Compound	Symmetry	Case	Theory	Remark	Transition level ε(−1/0) measured from the VBM [eV]
BiCa₂O₆Sb	R3, No. 146	fluorine substitutional on oxygen	ML-DD-RSH-CAM	further charges may be stable	3.7
La2O3	Ia-3	Fe on La's site	ML-PBE0	further charges may be stable	3.0
AgAlCdS₃	Cm, No. 8	sulfur vacancy defect	ML-hybrid DFT (HSE06)	further charges may be stable	1.9
O₅PbSi₂	P1̄, No. 2	oxygen vacancy defect	ML-DD-RSH-CAM	further charges may be stable	5.5
LaO₃Rh	Pnma, No. 62	zirconium substitutional on lanthanum	ML-r2SCAN with HSE06 band edges	further charges may be stable	2.0
Cl₂Hg₂O₂Sr	P2₁/c, No. 14	lithium substitutional on strontium	ML-hybrid DFT (HSE06)	further charges may be stable	0.6
FPSrZn	P4/nmm, No. 129	lithium substitutional on strontium	ML-r2SCAN with HSE06 band edges	further charges may be stable	0.0
Ag₂GeSe₂Te₂Zn	C2, No. 5	lithium substitutional on zinc	ML-r2SCAN+rVV10 with HSE06 band edges	further charges may be stable	0.0
Al₂O₅Ti	Cmcm, No. 63	interstitial hydrogen	ML-DD-RSH-CAM	further charges may be stable	5.6
ZnAu2F8	P21/c	Ir on Zn's site	ML-DD-RSH-CAM	further charges may be stable	6.5
Sr4SbAsO	I4mm	N on O's site	ML-r2SCAN+rVV10 with HSE06 band edges	further charges may be stable	0.2
AlH₆Na₃	Pna2₁, No. 33	oxygen substitutional on hydrogen	ML-r2SCAN with HSE06 band edges	further charges may be stable	2.9
Rb4La3AcSe8	R-3m	Ac vacancy	ML-hybrid DFT (HSE06)	further charges may be stable	0.9
CdGeMn₂Se₃Te	Cm, No. 8	zinc substitutional on germanium	ML-r2SCAN with HSE06 band edges	further charges may be stable	1.1
CsLuMgTe3	Cmcm	Mg vacancy	ML-hybrid DFT (HSE06)	further charges may be stable	0.5
Ba3Nb2O2(PO4)4	P-1	H on O's site	ML-hybrid DFT (HSE06)	further charges may be stable	4.5
GdTiNbO6	Pnc2	Mn on Gd's site	ML-r2SCAN with HSE06 band edges	further charges may be stable	2.4
W2SeS3	Pm	Co on W's site	ML-r2SCAN+rVV10 with HSE06 band edges	further charges may be stable	0.5
Be₇HgTe₈	F4̄3m, No. 216	mercury vacancy defect	ML-hybrid DFT (HSE06)	further charges may be stable	0.2
BaPbZr2S6	P21/m	K on Ba's site	ML-r2SCAN with HSE06 band edges	further charges may be stable	0.1
Ca2ZrTiSi2O10	P-1	Li on Ca's site	ML-hybrid DFT (HSE06)	further charges may be stable	1.1
B₂Cd	Pna2₁, No. 33	boron vacancy defect	ML-hybrid DFT (HSE06)	further charges may be stable	0.8
RbOH·H₂O	Cmc2₁, No. 36	nitrogen substitutional on oxygen	ML-r2SCAN with HSE06 band edges	further charges may be stable	2.4
Cd₃SSe₂	Cc, No. 9	lithium substitutional on cadmium	ML-r2SCAN+rVV10 with HSE06 band edges	further charges may be stable	0.1